compound  symmetry  case  method  remark  result
(010)-oriented Zn3InO4 surface  P1, no. 1  -  ML-DFT (r2SCAN)  -  VBM depth below vacuum 4.95 eV
Si2AgTe3AsSe2  C2  temperature: 300  ML-DFT (r2SCAN)  -  κL (avg., isotopically pure, 300 K, r2SCAN-BTE) 0.61 W/m·K
crystalline Ni3Tc on amorphous ZrO2  -  -  ML-DFT (r2SCAN)  a learned potential made the glass  rigid work of separation 1.92 J/m2
monolayer PtTe2 on TiS2  -  -  ML-r2SCAN+rVV10 with HSE06 band edges  this method failed a lab check  electron barrier height 1.03 eV